| formula | functional | ΔG_seg at grain boundaries [eV] |
|---|---|---|
| Co impurity in Mo at T = 800 K | ML-r²SCAN | -1.0 |
| Cd impurity in Cu at T = 500 K | ML-r²SCAN | -0.5 |
| Ca in Co at 550 K | ML-r²SCAN | -1.5 |
| Cd impurity in Ta at T = 800 K | ML-r²SCAN | -0.4 |